# Neural-network predictions for possibly hypothetical materials (not first-principles results)

We ran ML-r²SCAN on YB<sub>9</sub>As<sub>6</sub>P<sub>4</sub> (P-62m, No. 189) and found that its electron effective mass is 0.41 mₑ. When the 1L PdS<sub>2</sub>/Mg(10-10) interface is calculated with ML-r2SCAN+rVV10 with HSE06 band edges (remark: this method failed a lab check), the n-type SBH is 0.62 eV.